Values estimated by a neural network for real and hypothetical materials (not calculations):

- Zn4As6ON12 (R-3m): ML-r2SCAN ratio of bulk modulus to shear modulus 2.0
- cubic Ba<sub>2</sub>MnPtO<sub>6</sub> (Fm-3m, #225): ML-r2SCAN+U ratio of bulk modulus to shear modulus 1.8
- Zn2FeO4 (I41/a): ML-r2SCAN ratio of bulk modulus to shear modulus 3.3
- tetragonal SrIn<sub>2</sub>PtAu (I4mm, #107): ML-r2SCAN ratio of bulk modulus to shear modulus 3.6